Machine-learning estimates, not calculations

| formula | method | remark | work of separation [J/m²] |
|---|---|---|---|
| cubic SrF2(110)/rhombohedral SrCN2(11-20) interface | surrogate r²SCAN+rVV10 | - | 0.7 |
| hexagonal Cd(10-11)/cubic YB6(110) interface | surrogate r²SCAN+rVV10 | - | 1.6 |
| I4/mcm W2B(211) on P63/mmc Ti2GaC(0001) | surrogate r²SCAN+rVV10 | - | 5.5 |
| trigonal Ho2O2Se(01-11)/orthorhombic KAuO2(011) interface | surrogate r²SCAN+rVV10 | - | 0.7 |
| P63/mmc Zr2InN(0001) on P63/mmc BaAgP(11-20) | surrogate r²SCAN+rVV10 | this method failed a lab check: work of separation | 2.4 |
| F-43m VFeSb(110) on P21/c LaTaO4(100) | surrogate r²SCAN+rVV10 | - | 1.3 |
| P63/mmc Co(10-10) on I4/mmm Ca4Sb2O(001) | surrogate r²SCAN+rVV10 | this method failed a lab check: work of separation | 1.5 |
| Pm-3m Ba3SnO(100) on R-3m LiCoO2(10-14) | surrogate r²SCAN+rVV10 | this method failed a lab check: work of separation | 1.5 |
| tetragonal Hf2Ge(112)/trigonal Ti2O(01-11) interface | surrogate r²SCAN+rVV10 | - | 3 |
| fcc Cu(100)/tetragonal TiAl(101) interface | surrogate r²SCAN+rVV10 | - | 3.7 |
| cubic Laves phase PrPt2(111)/orthorhombic BaPd(010) interface | surrogate r²SCAN+rVV10 | - | 1.8 |
| Al3Sc(111)/MoO3(100) (molybdite type) interface | surrogate r²SCAN+rVV10 | this method failed a lab check: a work of adhesion's change between two substrates | 2.7 |
| hexagonal Zr5Al3C(0001)/face-centered cubic Ag(111) interface | surrogate r²SCAN+rVV10 | - | 2.5 |
| I-42d MgGeP2(110) on I-42m Cu2HgGeS4(110) | surrogate r²SCAN+rVV10 | - | 1 |
| cubic ZnSe(110)/PbFCl-type CaHBr(001) interface | surrogate r²SCAN+rVV10 | - | 0.2 |
| R-3m NaYS2(10-14) on P-421m BaTe3(001) | surrogate r²SCAN+rVV10 | - | 0.3 |